Machine-learning estimates, not calculations

compound, method, remark, W_sep [J m-2]
ZrPtGe (101) (Pnma)/ScS (100) (Fm-3m), ML-predicted r2SCAN+rVV10, -, 1.67
Pnnm FeSe2(101) on Pm-3m CsCl(110), ML-predicted r2SCAN+rVV10, -, 0.28
I4/mcm V5Si3(110) on P42/mnm SnO2(110), ML-predicted r2SCAN+rVV10, this method failed a lab check: work of separation, 2.89
Fm-3m La(111) on Im-3m Nb(100), ML-predicted r2SCAN+rVV10, -, 2.78
GaAs (110) (F-43m)/HfO2 (110) (Pca21), ML-predicted r2SCAN+rVV10, -, 0.8
Pnma Pd3B(001) on P4/mmm MnPd(001), ML-predicted r2SCAN+rVV10, -, 3.37
TaB2 (10-12) (P6/mmm)/MoP (10-10) (P-6m2), ML-predicted r2SCAN+rVV10, -, 3.49
YB2 (11-20) (P6/mmm)/ZrSi2 (021) (Cmcm), ML-predicted r2SCAN+rVV10, -, 2.25
film of Au (111) on Ti2N (111), ML-predicted r2SCAN+rVV10, "this method has passed no lab check, and failed one on pairs that react", 2.59
Zr (0001) (P63/mmc)/AlSb (111)B (F-43m), ML-predicted r2SCAN+rVV10, this method failed a lab check: work of separation, 2.91
YPd3 (100) (Pm-3m)/BaTiO3 (100) (P4mm), ML-predicted r2SCAN+rVV10, this method failed a lab check: work of separation, 2.99
TiO2 (112) (I41/amd)/CaCN2 (01-12) (R-3m), ML-predicted r2SCAN+rVV10, -, 0.69
GaAs (111)B (F-43m)/CeO2 (111) (Fm-3m), ML-predicted r2SCAN+rVV10, -, 0.97
Cu (110) (Fm-3m)/CoGa (110) (Pm-3m), ML-predicted r2SCAN+rVV10, -, 3.07
ScPt (111) (Pm-3m)/Al (100) (Fm-3m), ML-predicted r2SCAN+rVV10, -, 3.06
RuAl (110) (Pm-3m)/TiSe2 (0001) (P-3m1), ML-predicted r2SCAN+rVV10, -, 1.58
ZrS3 (001) (P21/m)/CrSi2 (10-10) (P6222), ML-predicted r2SCAN+rVV10, -, 1.79
Ru2B3 (10-10) (P63/mmc)/WSe2 (0001) (P63/mmc), ML-predicted r2SCAN+rVV10, this method failed a lab check: work of separation, 0.96
YZn (110) (Pm-3m)/Ti3AlC (100) (Pm-3m), ML-predicted r2SCAN+rVV10, -, 2.66
Cmc21 Si2N2O(100) on P63mc BeO(0001)A, ML-predicted r2SCAN+rVV10, -, 4.53
ZrGe (001) (Pnma)/SnSe (100) (Pnma), ML-predicted r2SCAN+rVV10, this method failed a lab check: work of separation, 0.84
Re (10-11) (P63/mmc)/ZrGeTe4 (010) (Cmc21), ML-predicted r2SCAN+rVV10, this method failed a lab check: work of separation, 2.3
K (110) (Im-3m)/ZrO2 (110) (Fm-3m), ML-predicted r2SCAN+rVV10, this method failed a lab check: work of separation, 0.52
Co (0001) (P63/mmc)/TlCl (110) (Pm-3m), ML-predicted r2SCAN+rVV10, this method failed a lab check: work of separation, 0.91
FeAl3Si2 (110) (Pbcn)/Si2N2O (010) (Cmc21), ML-predicted r2SCAN+rVV10, this method failed a lab check: work of separation, 2.49
Ag (110) (Fm-3m)/CuCrO2 (1-102) (R-3m), ML-predicted r2SCAN+rVV10, this method failed a lab check: work of separation, 1.17
CuAl2 (110) (I4/mcm)/ScPd3 (111) (Pm-3m), ML-predicted r2SCAN+rVV10, -, 3.53
PtTe (0001) (R-3m)/Y2BiO2 (101) (I4/mmm), ML-predicted r2SCAN+rVV10, -, 0.89
Pm-3m RuAl(111) on F-43m InP(111)B, ML-predicted r2SCAN+rVV10, this method failed a lab check: work of separation, 4.76
Ag (111) (Fm-3m)/TiIr3 (110) (Pm-3m), ML-predicted r2SCAN+rVV10, -, 2.9
ScSi (010) (Cmcm)/Bi2Se3O10 (110) (C2/c), ML-predicted r2SCAN+rVV10, this method failed a lab check: work of separation, 2.45
FeCo (110) (Pm-3m)/HfO2 (110) (Pca21), ML-predicted r2SCAN+rVV10, this method failed a lab check: work of separation, 2.11